rutile-structured ZnF2(100)–Ca(111) interface by ML-r2SCAN+rVV10 with HSE06 band edges => electron Schottky barrier 0.52 eV
As2TeS2 (C2/c, No. 15), calculated at 300 K by ML-DFT (r2SCAN) => isotopically pure lattice thermal conductivity 1.48 W/m-K
non-crystalline Ga0.59Al0.41O1.348N0.101 by ML-DFT (r2SCAN) (remark: a learned potential made the glass) => εs 10.4
(10-12) InMgKCl6 surface (P-31c, No. 163) by ML-r2SCAN+rVV10 => surface formation energy 0.27 J/m^2
GaAs/In0.3125Al0.5625Ga0.125P on GaAs(001) by ML-HSE06 + SOC (remark: this method failed a lab check) => conduction band step from the first layer to the second layer 0.03 eV
Au3AgCr8V3S20 (R3m, No. 160) by ML-hybrid DFT (HSE06) => estimated Eg 0.48 eV
MgCuNaTe2 (P3m1, No. 156), H in an interstitial position (H_i) by an ML model of the study of a defect (r2SCAN, against HSE06's band edges) (remark: further charges may be stable) => defect formation enthalpy at mid-gap EF under the growth conditions most favourable to the defect 1.27 eV
TcP2O6F2 (P-3, No. 147) by ML-hybrid DFT (HSE06) => high-frequency relative permittivity 2.71
Bi2O2Se (P-3m1), (0001) surface, from the bulk band edges by ML-DFT (r2SCAN) => ionisation energy 5.18 eV
Mo2La2O9 (P-1, No. 2), La-on-Mo antisite (La_Mo) by ML-DD-RSH-CAM (remark: further charges may be stable) => trap level Et − Ev (+/0) 2.42 eV
ruthenium diboride-structured OsB2(110)–Au(001) interface by ML-r2SCAN+rVV10 (remark: this method failed a lab check) => ideal work of separation 2.74 J/m^2
InAs/InGaSb (In fraction 0.125) heterojunction grown on InP(001) by ML-HSE06 + SOC (remark: this method failed a lab check) => conduction band step from the first layer to the second layer 0.94 eV
zircon-structured ScPO4(100)–Pb(111) interface by ML-r2SCAN+rVV10 (remark: this method failed a lab check) => ideal work of separation 0.36 J/m^2
amorphous Ge16Si60Se24 by ML-r2SCAN with HSE06's shift (remark: a learned potential made the glass; this method failed a lab check) => estimated Tauc gap energy ET 1.22 eV
3C-SiC(110) covered by Nb6C5 by ML-DFT (r2SCAN) => interface energy 2.62 J/m^2
LaAl0.75Sc0.25O3/LaGaO3 heterojunction grown on CaZr0.5Ge0.5O3(001) by an ML model of a dielectric-dependent hybrid + SOC (remark: this method failed a lab check) => valence band step from the second layer to the first layer 0.10 eV